{"formula": "Ca-Rh-Zn-Sn compound Ca₂Rh₂ZnSn₃", "sg": "Cm", "xc": "ML-DFT (r2SCAN)", "reflectance at a wavelength of 450 nm [%]": 44}
{"formula": "Ti-Cd compound TiCd", "sg": "P4/nmm", "xc": "ML-DFT (r2SCAN)", "small-sphere absorption in water over the 700–1350 nm range [μm²/μm³]": 4.2}